{"formula": "tetragonal Ag2CdSiTe4", "sg": "I-42m, no. 121", "case": "Cr at the Cd position", "xc": "ML-HSE06 hybrid DFT", "remark": "further charges may be stable", "(0/+) level relative to the valence band maximum [eV]": 0.01}
{"formula": "Ba3As14", "sg": "P21/c", "case": "Te on As's site", "xc": "ML-r2SCAN+rVV10 with HSE06 band edges", "remark": "further charges may be stable", "(0/+) level relative to the valence band maximum [eV]": 1.18}
{"formula": "Cs2CaSe2", "sg": "Ibam", "case": "Se on Cs's site", "xc": "ML-r2SCAN+rVV10 with HSE06 band edges", "remark": "further charges may be stable", "(0/+) level relative to the valence band maximum [eV]": 0.90}
{"formula": "tetragonal Bi3O2S3", "sg": "I4/mmm, no. 139", "case": "H interstitial", "xc": "ML-DD-RSH-CAM", "remark": "further charges may be stable", "(0/+) level relative to the valence band maximum [eV]": 0.79}